{"formula": "Hf₂N₂Te", "sg": "P4₂/mmc", "case": "F-for-Te substitution", "xc": "ML-HSE", "remark": "further charges may be stable", "transition level above valence band (+1/0) [eV]": 1.31}
{"formula": "BiDy3Ga6", "sg": "Cmmm", "xc": "ML-r²SCAN", "shear modulus [GPa]": 41.5}
{"formula": "Fe₃MoIr₂F₁₈(0001) surface", "sg": "R3̄", "case": "from the bulk band edges", "xc": "ML-r²SCAN+U", "ionization energy [eV]": 7.11}
{"formula": "In₀.₃₇₅Ga₀.₆₂₅As₀.₈₁₂₅P₀.₁₈₇₅/In₀.₃₇₅Al₀.₅Ga₀.₁₂₅P interface, (001) orientation, at the in-plane lattice constant of GaAs", "xc": "ML-HSE06 + spin-orbit coupling", "remark": "this method failed a lab check", "hole barrier from the first layer into the second [eV]": 0.78}